Estimated by a model fitted to DFT

ML-predicted r²SCAN+rVV10 gives a film of Al(111) on YAg(111) a work of separation of 2.15 J/m².
ML-predicted r²SCAN+rVV10 gives P4/mmm NbIr(110) on Cmce CoGe2(201) a work of separation of 4.07 J/m².
ML-predicted r²SCAN+rVV10 predicts that a film of CeO₂(111) on Ga₃PO₇(11-20) has a work of separation of 1.4 J/m².
ML-predicted r²SCAN+rVV10 predicts that a film of LaPt₂(110) on Ru₅Si₃(110) has a work of separation of 3.72 J/m².